Estimates, from a fitted model

For each compound: ML-estimated average atomic volume [Å³]; ML-estimated bulk modulus [GPa]; ML-estimated formation enthalpy [eV/at.]; ML-estimated isotropic shear modulus [GPa]; ML-estimated hardness [gigapascals]
Hf₃Mn₃Al₇Ge₅: 15.8 127 -0.44 77 7.9
Dy₂CoSe₂S₂O₁₄: 13.4 50 -2.01 29 3.9
RbP₂H₅O₈: 11.7 24.9 -1.86 14 1.5
K₀.₆Na₁.₄MnAlF₇: 12.9 61 -3.38 31 2.8